Approximate values: calculated results with some random noise added.

With approximate DFT (r2SCAN), the shift of the band offsets (In0.25Ga0.75N less GaN) for Fe incorporated on Ga or In sites at the In$_{0.25}$Ga$_{0.75}$N/GaN(0001) heterojunction interface (2.85×10¹⁴ cm⁻²) (remark: a nearly equal site gives another shift) is about -0.02 eV.
This section concerns Sc in place of Al, Ga or In at the interface of In0.5Al0.5P on In0.5Ga0.5P(001) (1.55×10¹⁴ per cm²), whose shift of the band offsets (In0.5Al0.5P less In0.5Ga0.5P) in approximate DFT (r2SCAN) is 0.00 eV.
In this work, the shift of the band offsets (In0.5Al0.5P less In0.5Ga0.5P) for substitutional As on the P site at the In$_{0.5}$Al$_{0.5}$P/In$_{0.5}$Ga$_{0.5}$P(001) interface (1.55×10¹⁴ cm⁻²) at the approximate DFT (r2SCAN) level is 0.00 eV.
The table lists the approximate DFT (r2SCAN) shift of the band offsets (AlAs less GaAs) for Fe incorporated on Al or Ga sites at the AlAs/GaAs(001) heterojunction interface (1.56×10¹⁴ cm⁻²) as 0.05 eV.
Result for C incorporated on Ge or Si sites at the boundary between the Si$_{0.5}$Ge$_{0.5}$ layer and the underlying Si(111) (0.65×10¹⁴ cm⁻²) (remark: the alloy is an ordered stand-in), approximate DFT (r2SCAN) level, shift of the band offsets (Si0.5Ge0.5 less Si): -0.01 eV.
Turning to C in place of Ge or Si at the interface of Ge on Si0.25Ge0.75(001) (1.59×10¹⁴ per cm²) (remark: the alloy is an ordered stand-in), the approximate hybrid DFT (HSE06) shift of the band offsets (Ge less Si0.25Ge0.75) amounts to 0.0 eV.
Turning to B incorporated on Al or Ga sites at the Al$_{0.5}$Ga$_{0.5}$As/GaAs(001) heterojunction interface (1.56×10¹⁴ cm⁻²), the approximate DFT (r2SCAN) shift of the band offsets (Al0.5Ga0.5As less GaAs) amounts to about 0.03 eV.
